Within ML-DFT (r2SCAN), barium metaniobate(110) (Fm-3m) is found to have an ionization energy of 6.54 eV.